Rough figures, taken from calculations and perturbed at random.

If you need the trap level E$_{t}$ − E$_{v}$ (+1/+2) for a Ge–Mn defect pair (Ge$_\text{Ga}$–Mn$_\text{Ga}$) in GaN, approximate r²SCAN gives about 1.1 eV.
The approximate HSE06 with spin–orbit coupling functional places the band offset CBM(Al$_{0.0625}$Ga$_{0.9375}$Sb) − CBM(InAs$_{0.5}$Sb$_{0.5}$) for the InSb$_{0.5}$As$_{0.5}$–Ga$_{0.9375}$Al$_{0.0625}$Sb heterointerface, pseudomorphic on GaSb(001) at 0.4 eV.
In the approximate r²SCAN description of the Ge/Si(111) heterojunction with P on an interfacial Ge or Si site (incorporated dose: 1.95x10^14 at/cm2), the E$_{seg}$ (from bulk Si) is about -0.04 eV.
Using approximate r²SCAN, we find that the E$_{seg}$ (from bulk Si) for C in place of Ge or Si at the interface of Si0.5Ge0.5 on Si(001) (1.69×10¹⁴ per cm²) (remark: the alloy is an ordered stand-in) is about 0.00 eV.
Note that the approximate HSE06 three-dimensional migration energy for S hopping between interstitial positions in anatase TiO$_{2}$ (I4$_{1}$/amd, q = +2) is about 0.74 eV.
For the GaTe/PbI$_{2}$ vdW heterojunction, approximate r2SCAN+rVV10 with HSE06 band edges gives the band offset CBM(GaTe) − CBM(PbI$_{2}$) as about 0.71 eV.
